These notes report only estimates from a machine-learned model of what the named methods would give, not calculations or measurements. Some random noise has been added.

This section concerns interstitial Mo at the interface between NbCr2 and Si(100) (remark: an idealized interface), whose segregation energy (energy change on moving the dopant from inside the semiconductor to its most stable interface site) in estimated r2SCAN is about -3.86 eV.
Here the interface segregation energy (referenced to the dopant inside the semiconductor, negative if the best interface site attracts it) for the C-on-Si substitution at the plane of contact between Au and Si(110) (remark: an idealized interface) is given by estimated r2SCAN as -0.1 eV.
In estimated r2SCAN, the segregation energy (negative when the best interface site is more stable than a site inside the semiconductor) associated with Se at a site normally held by Si at the Si(110) face beneath a layer of YC2 (relaxed from COD 1532420) (remark: an idealized interface) is about -2.7 eV.
The estimated r2SCAN data give the segregation energy (final minus initial energy as the dopant leaves the semiconductor interior for the best interface site) for Fe at an interstitial site sitting between the RhBi (relaxed from COD 9008914) film and the Si(100) surface (remark: an idealized interface) as about -1.7 eV.
In estimated HSE06, the binding energy for neutral defects (energy released on pairing) associated with Bi on O's site next to interstitial Ta in rhombohedral LaAlO3 (R-3c) is about 4.7 eV.
The short answer is that the estimated r2SCAN segregation energy (energy change on moving the dopant from inside the semiconductor to its most stable interface site) for the Pd_i defect at the Si(100) face beneath a layer of NiGe (MnP type) (remark: an idealized interface) is -1.69 eV.
Within the estimated r2SCAN approximation, the interface segregation energy (lowest-energy interface site minus semiconductor bulk site) for a single Sb atom replacing Si at the SiGe(100) face beneath a layer of Hf5Sn3 (remark: an idealized interface) takes the value -1.14 eV.
Note on a vacancy of Sc next to In on Sc's site in cubic Sc2O3 (Ia-3): E_b (neutral pair from neutral constituents, > 0 is attractive) with estimated HSE06 is -0.3 eV.
What does estimated HSE06 give for the association energy (neutral defects, energy released on pairing) of a defect pair of a lithium-on-indium substitution and a lithium-on-gallium substitution in CuAu-type In₀.₅Ga₀.₅As (alloy with ordered site occupancy)? about 0.4 eV.
For a film of TiN(001) on V2C(110) (ζ-Fe2N structure) with an amount of N equivalent to 1/3 ML at the interface (remark: this method has passed no lab check, and failed one on pairs that react), the estimated r2SCAN+rVV10 relaxed work of separation (cost per unit area of detaching the film, with the impurity on the more favourable face) is about 1.8 J m-2.
The relaxed work of separation (cost per unit area of detaching the film, with the impurity on the more favourable face) that estimated r2SCAN assigns to Pd(111) deposited over F impurities at 1.3e15 cm⁻² on ZrO2(210) (polar orthorhombic hafnia structure) (remark: not checked against measurements) is about 1.2 J m-2.
Method: estimated r2SCAN+rVV10; property: impurity-modified work of separation; structure: a layer of Cd(0001) on a substrate of ZrO2(111) (baddeleyite structure) with B at 1 monolayer coverage sandwiched between them (remark: this method failed a lab check: a work of adhesion's change between two substrates); value: about 0.91 J m-2.
For the segregation energy (final minus initial energy as the dopant leaves the semiconductor interior for the best interface site) of MoN on Si(110) with a single Cl interstitial at the interface (remark: an idealized interface), estimated r2SCAN yields -2.6 eV.
System: a Sb-on-Zn substitution complexed with a Te-on-O substitution in monoclinic IGZO (P2/m, monoclinic, long-range-ordered alloy); functional: estimated HSE06; binding energy (positive if they attract) (between neutral defects): about 0.0 eV.
Entry for a complex of gallium at the silicon position and sulfur at the oxygen position in alpha-quartz SiO2 (#154): estimated HSE06 pair binding energy for neutral defects (energy released on pairing) = 1.8 eV.
For the work of adhesion (energy per area to part the interface into relaxed surfaces, leaving the impurity where the energy is lower) for In(101) in contact with LiF(110) (rock salt structure) across an interface containing Mg at an areal density of 4.5 nm^-2 (remark: this method failed a lab check: a work of adhesion's change between two substrates), the estimated r2SCAN+rVV10 value is 0.8 J m-2.
The estimated HSE06 value of the binding energy of the complex (positive means attraction) for neutral pair from neutral constituents for the Cu_Si–Sc_Si pair in zinc-blende Si0.5Ge0.5 (F-43m, No. 216, an ordered alloy) is 0.8 eV.
